All values below are estimates from a machine-learned model of what the named method would give, not calculations or measurements. Some random noise has been added.

As for the interface between TiN(001) and Mo-terminated Mo<sub>3</sub>Si(110) containing 1/2 ML of B (remark: this method has passed no lab check, and failed one on pairs that react), the relaxed adhesion energy (work per area to split the interface, minimized over which surface keeps the impurity) with ML-r2SCAN+rVV10 comes out at 2.1 J m-2.
When In(101) deposited over 2.2 O atoms per square nanometre on Mo-terminated Mo<sub>2</sub>B(001) (remark: this method has passed no lab check, and failed one on pairs that react) is treated with ML-r2SCAN+rVV10, the work of separation (relaxed, with the impurity staying on whichever surface gives the lower energy) is 2.3 J m-2.
Within the ML-r2SCAN approximation, the segregation energy (minimum dopant energy over interface sites minus its energy within the semiconductor) for Sb on the Si sublattice sitting between the TiGa<sub>3</sub> film and the Si(100) surface (remark: an idealized interface) takes the value -0.93 eV.
According to ML-r2SCAN, the bulk-to-interface segregation energy for an extra S atom between lattice sites at the interface of Ti<sub>2</sub>Ga<sub>3</sub> (relaxed from COD 1522704) on Si(100) (remark: an idealized interface) equals -4.5 eV.
For reference, the ML-HSE06 capture energy (drop in energy on adding one neutral interstitial to the neutral cluster) for an extra Mo atom between lattice sites added to the P4V complex in Si is about 1.8 eV.
Here the binding energy (neutral pair relative to its separate neutral parts, positive if bound) for the nearest-neighbour pair of Na at a site normally held by Mo and As substituting for Mo in 1L-MoSe<sub>2</sub> is given by ML-HSE06 as 0.9 eV.
We report the ML-HSE06 binding energy (neutral pair from neutral constituents, energy released on pairing) for the Re–P complex (Re_Ge–P_Ge) in Ge (germanium) as about 1.79 eV.
Property: binding energy for neutral defects (positive if bound); system: the (Co_i + Fe_Ge) complex in diamond-cubic Ge (#227); ML-HSE06 value: 1.8 eV.
The interfacial segregation energy (energy at the preferred interface site, taking the semiconductor interior as zero) that ML-r2SCAN assigns to an interface between amorphous Al<sub>0.9</sub>Mg<sub>0.1</sub>O<sub>1.45</sub> and SiGe(100) containing the Mn_i defect (remark: an idealized interface; a learned potential made the glass) is -0.14 eV.
According to ML-HSE06, the binding energy (positive if they attract) (between neutral defects) for a defect pair of a Nb atom occupying a Si lattice site and a C atom occupying a Ge lattice site (Nb_Si–C_Ge) in zinc-blende SiGe (F4̄3m, an ordered alloy) equals about 1.67 eV.
Applied to Ga on Si's site next to Pt on Si's site in zinc-blende SiGe (F-43m, an ordered alloy), ML-HSE06 gives the binding energy (positive if they attract) (between neutral defects) as 0.1 eV.
Turning to Te on the Si sublattice at the interface of amorphous Sc<sub>0.6</sub>La<sub>0.4</sub>O<sub>1.5</sub> on Si(100) (remark: an idealized interface; a learned potential made the glass), the ML-r2SCAN best-site segregation energy amounts to about -0.82 eV.
